{"compound": "Fr3Ca2Cl7", "space_group": "I4/mmm, #139", "method": "ML-hybrid DFT (HSE06)", "estimated band gap [eV]": 6.32}